Br4GaHg in P21/c, monoclinic
functional: ML-r2SCAN+rVV10
hole mass: 4.4 m_e

AlAs2MgRb in C2/m, monoclinic
functional: ML-r2SCAN+rVV10
hole mass: 1.03 m_e